Predictions of a model fitted to DFT (not calculations).

Calculations on amorphous Sb25Se56Y19 with ML-r²SCAN+rVV10 (remark: a learned potential made the glass) yield a density of 5.27 g cm⁻³.

With ML-HSE06 with spin–orbit coupling, we obtain for GaAs0.1875Sb0.8125/MgSe on InP(110) (remark: this method failed a lab check) an electron barrier from the first layer into the second layer of 0.23 eV.

With ML-DFT (PBEsol), we obtain for NbTa2B6 in P6/mmm, no. 191 a ρ(300 K) of 10.0 uOhm cm.

Calculations on amorphous SiBZrAlON (22.7 at.% Si, 12.1 at.% B, 3.6 at.% Zr, 2 at.% Al, 31 at.% O and 28.6 at.% N) with ML-r²SCAN+rVV10 (remark: a learned potential made the glass) yield a Young modulus of 125 GPa.

With ML-DFT (r2SCAN), we obtain for the Th2CsH2F11(100) surface in P-1, no. 2 (from the bulk band edges) an E_vac − E_VBM of 9.47 eV.

With ML-HSE06 with spin–orbit coupling, we obtain for Cd0.875Mg0.125Se/InAs on GaAs(001) (remark: this method failed a lab check) an electron barrier from the first layer into the second layer of -0.17 eV.

Calculations on the amorphous SiO2/HfO2 interface modified by an oxide layer of 50 at.% La and 50 at.% W on a cation basis with ML-DFT (r2SCAN) (remark: a learned potential made the glass; this method failed a lab check; the HfO2 is largely crystalline) yield a V_th shift of -0.418 V.

With ML-hybrid DFT (HSE06), we obtain for C14H18MgO6 in P21/c an estimated VBM–CBM gap of 4.63 eV.